Surrogate-model predictions

Compound & Method & Remark & Result \\
\hline
AgMg (110)/Ta-ended tungsten carbide-type TaN (10−12) interface & surrogate r²SCAN+rVV10 & this method has passed no lab check, and failed one on pairs that react & interfacial cleavage energy 2.61 J/m² \\
HfH2 (112) (I4/mmm) on top of CdS (110) (F-43m) & surrogate r²SCAN+rVV10 & this method failed a lab check: work of separation & work of separation (WoS) 1.44 J/m² \\